formula, symmetry, case, functional, IP [eV]
Sr2Co2O5, Cm, (110) surface, ML-r²SCAN, 3.92
ZnGa2Se4, C2, (041) surface, ML-r2SCAN+rVV10, 5.94
In3SbSe6, P-1, (010) surface, ML-r²SCAN, 5.80
spinel CdLu2Se4 (110), -, -, ML-r²SCAN, 5.46
InYO3 (10-10), P6_3/mmc, -, ML-r²SCAN, 5.63
KY2AgS4, Fdd2, (120) surface, ML-r2SCAN+rVV10, 4.82
Lu2CsF7 (511), Cmmm, -, ML-r²SCAN, 8.15
SnSrLi2Te4 (102), I-42m, -, ML-r²SCAN, 5.25
Nb2LaBaO3N3 (210), Pmc2_1, -, ML-r²SCAN, 4.69
Y2CaO4 (001), Pnma, -, ML-r2SCAN+rVV10, 6.00
Mn2CF7 (100), C2, -, ML-r²SCAN, 6.86
ZrS3, Cmcm, (112) surface, ML-r2SCAN+rVV10, 6.01